Estimated by a model fitted to DFT

Q: What does ML-predicted HSE06 give for the Ba_In-C_i pair in zinc-blende InP (F-43m) (remark: shallow levels aren't counted)?
A: The ε(0/-1) above the valence band maximum is 0.99 eV.

Q: What does ML-predicted HSE06 give for the La_C-V_Si pair in 4H-SiC (remark: shallow levels aren't counted)?
A: The position of the -2/-3 level above the VBM is 3 eV.

Q: What does surrogate HSE06 give for niobium replacing a silicon atom next to a fluorine interstitial in α-quartz SiO2 (remark: shallow levels aren't counted)?
A: The (+1/0) level measured from the valence band maximum is 0.6 eV.

Task: estimate the ML-estimated HSE06 result for O on the N sublattice next to interstitial C in wurtzite GaN (P63mc) (remark: shallow levels aren't counted).
Answer: transition level above valence band (0/-1) 3.12 eV

Task: estimate the surrogate HSE06 result for a complex of Y occupying one Zr site and As on the Zr sublattice at nearest-neighbour separation in HfZrO4 (Pc) (an ordered alloy) (remark: shallow levels aren't counted).
Answer: thermodynamic 0/-2 level above the valence band 3.61 eV

Task: estimate the ML-predicted HSE06 result for substitutional C on the N sublattice next to In replacing an Al atom in wurtzite AlN (remark: shallow levels aren't counted).
Answer: transition level above valence band (0/-1) 1.88 eV

Task: estimate the ML-estimated HSE06 result for Mg on Ga's site next to interstitial Ni in CuAu-I ordered InGaAs2 (P-4m2) (an ordered alloy) (remark: shallow levels aren't counted).
Answer: position of the 0/-1 level above the VBM 0.43 eV

Task: estimate the surrogate HSE06 result for a Li atom at an interstitial site beside Be substituting for C in diamond (remark: shallow levels aren't counted).
Answer: +1/0 thermodynamic level (from VBM) 0.37 eV

Task: estimate the estimated HSE06 result for a complex of Y replacing a Ca atom and a Cr interstitial in α-CaF2 (remark: shallow levels aren't counted).
Answer: location of ε(-1/-2) above the valence band edge 9.35 eV

Q: What does estimated HSE06 give for Ni on the B sublattice with one Fe atom in place of a host B atom as its nearest neighbour in cubic BN (remark: shallow levels aren't counted)?
A: The ε(-1/-2) referenced to the valence band edge is 4.41 eV.

Task: estimate the ML-HSE06 result for N at a site normally held by O and C at an interstitial site on neighbouring sites in ceria (CeO2) (Fm-3m) (remark: shallow levels aren't counted).
Answer: transition level above valence band (+7/+3) 0.86 eV

Q: What does estimated HSE06 give for a vacancy left by a missing O atom and interstitial Co side by side in polar orthorhombic HfO2 (remark: shallow levels aren't counted)?
A: The E(-1/-2) − E_VBM is 5.27 eV.